Fm-3m ZrC(100) on Fm-3m AgCl(110)
functional: ML-r²SCAN+rVV10
remark: this method failed a lab check
work per unit area to separate the interface into two free surfaces: 1.3 J/m^2

Fd-3m LuIr2(111) on R-3m YOF(0001)
functional: ML-r²SCAN+rVV10
remark: this method failed a lab check
work per unit area to separate the interface into two free surfaces: 0.9 J/m^2

I-42m Cu2CdGeSe4(001) on F-43m ZnTe(110)
functional: ML-r²SCAN+rVV10
remark: this method failed a lab check
work per unit area to separate the interface into two free surfaces: 0.3 J/m^2

Fm-3m CaSe(100) on P63/mmc MoS2(0001)
functional: ML-r²SCAN+rVV10
remark: this method failed a lab check
work per unit area to separate the interface into two free surfaces: 0.3 J/m^2

Fm-3m Pd(111) on I-42m Cu2CdGeSe4(001)
functional: ML-r²SCAN+rVV10
remark: this method failed a lab check
work per unit area to separate the interface into two free surfaces: 1.7 J/m^2

Fm-3m Pd(111) on R-3c IrF3(10-11)
functional: ML-r²SCAN+rVV10
remark: this method failed a lab check
work per unit area to separate the interface into two free surfaces: 1.9 J/m^2

P42/mnm ZnF2(101) on P4/nmm BaHBr(001)
functional: ML-r²SCAN+rVV10
remark: this method failed a lab check
work per unit area to separate the interface into two free surfaces: 0.5 J/m^2

Cmcm ScSi(010) on F-43m TmNiSb(110)
functional: ML-r²SCAN+rVV10
remark: this method failed a lab check
work per unit area to separate the interface into two free surfaces: 1.8 J/m^2

Pm-3m Ti3AlC(100) on Pnma SnSe(100)
functional: ML-r²SCAN+rVV10
remark: this method failed a lab check
work per unit area to separate the interface into two free surfaces: 1.7 J/m^2

P63/mmc LiO(0001) on P-3m1 Mg3Nb6O11(0001)
functional: ML-r²SCAN+rVV10
remark: this method failed a lab check
work per unit area to separate the interface into two free surfaces: 3.3 J/m^2

P42/mnm SnO2(100) on Pm-3m BaSnO3(100)
functional: ML-r²SCAN+rVV10
remark: this method failed a lab check
work per unit area to separate the interface into two free surfaces: 1.4 J/m^2

I4/mcm SrS2(001) on Pmna PdP2O6(010)
functional: ML-r²SCAN+rVV10
remark: this method failed a lab check
work per unit area to separate the interface into two free surfaces: 0.9 J/m^2

F-43m CdS(110) on Fm-3m RbH(110), fit 3
functional: ML-r²SCAN+rVV10
remark: this method failed a lab check
work per unit area to separate the interface into two free surfaces: 1.1 J/m^2

Fm-3m GeTe(111) on Fm-3m Cu(100), fit 3
functional: ML-r²SCAN+rVV10
remark: this method failed a lab check
work per unit area to separate the interface into two free surfaces: 1.6 J/m^2

I-42d AgInS2(103) on P-4m2 InGaP2(112) [zincblende (110)]
functional: ML-r²SCAN+rVV10
remark: this method failed a lab check
work per unit area to separate the interface into two free surfaces: 1.2 J/m^2

I4/mmm WSi2(101) on C2/c NdB3O6(10-1)
functional: ML-r²SCAN+rVV10
remark: this method failed a lab check
work per unit area to separate the interface into two free surfaces: 0.5 J/m^2

P-31c Ti6O(10-10) on P-3m1 Ho2O2Se(0001)
functional: ML-r²SCAN+rVV10
remark: this method failed a lab check
work per unit area to separate the interface into two free surfaces: 2.2 J/m^2

R-3m TlBiS2(10-14) on Immm Sr2PdO3(001)
functional: ML-r²SCAN+rVV10
remark: this method failed a lab check
work per unit area to separate the interface into two free surfaces: 0.7 J/m^2

Fm-3m MgS(100) on P21/c La2Si2O7(011)
functional: ML-r²SCAN+rVV10
remark: this method failed a lab check
work per unit area to separate the interface into two free surfaces: 0.7 J/m^2

F-43m BP(110) on I222 Ag2BaSnS4(010)
functional: ML-r²SCAN+rVV10
remark: this method failed a lab check
work per unit area to separate the interface into two free surfaces: 1.0 J/m^2

Pm-3m PdCu3(100) on Fm-3m NaF(100)
functional: ML-r²SCAN+rVV10
remark: this method failed a lab check
work per unit area to separate the interface into two free surfaces: 0.5 J/m^2

Pnna SnWO4(010) on P-4m2 HgCdTe2(100) [zincblende (110)]
functional: ML-r²SCAN+rVV10
remark: this method failed a lab check
work per unit area to separate the interface into two free surfaces: 0.3 J/m^2

P63mc MoN(10-10) on P-6m2 WC(11-20)
functional: ML-r²SCAN+rVV10
remark: this method failed a lab check
work per unit area to separate the interface into two free surfaces: 4.5 J/m^2

P21/m HfSe3(001) on P63mc CdSe(11-20)
functional: ML-r²SCAN+rVV10
remark: this method failed a lab check
work per unit area to separate the interface into two free surfaces: 0.3 J/m^2

I41/amd WB(001) on Ia-3 Gd2S3(110)
functional: ML-r²SCAN+rVV10
remark: this method failed a lab check
work per unit area to separate the interface into two free surfaces: 1.1 J/m^2

F-43m ZnSe(111)B on Cmcm ScSi(010)
functional: ML-r²SCAN+rVV10
remark: this method failed a lab check
work per unit area to separate the interface into two free surfaces: 1.8 J/m^2

Pm-3n V3Ge(111) on P-3m1 CaZn2As2(0001)
functional: ML-r²SCAN+rVV10
remark: this method failed a lab check
work per unit area to separate the interface into two free surfaces: 2.8 J/m^2

P-3m1 HfS2(0001) on Pmc21 AlGaN2(100) [wurtzite (11-20)]
functional: ML-r²SCAN+rVV10
remark: this method failed a lab check
work per unit area to separate the interface into two free surfaces: 0.4 J/m^2

P63/mmc Be(10-11) on Pm-3m ScF3(100)
functional: ML-r²SCAN+rVV10
remark: this method failed a lab check
work per unit area to separate the interface into two free surfaces: 0.5 J/m^2

Pm-3m AuZn(110) on P42/mmc PtS(101)
functional: ML-r²SCAN+rVV10
remark: this method failed a lab check
work per unit area to separate the interface into two free surfaces: 1.7 J/m^2

I4/mmm In(001) on I4/mcm TiSb2(101)
functional: ML-r²SCAN+rVV10
remark: this method failed a lab check
work per unit area to separate the interface into two free surfaces: 1.2 J/m^2

F-43m InP(110) on Pm-3m RbCaF3(100)
functional: ML-r²SCAN+rVV10
remark: this method failed a lab check
work per unit area to separate the interface into two free surfaces: 0.5 J/m^2